Machine-learning estimates, not calculations

{"formula": "monoclinic HfO2", "case": "O monovacancy in the first coordination shell of a single Na atom replacing Hf", "xc": "ML-estimated HSE06", "binding energy of the complex formed via Na_Hf(-3) + v_O(0) → Na_Hf–v_O(-3) [eV]": 0.26}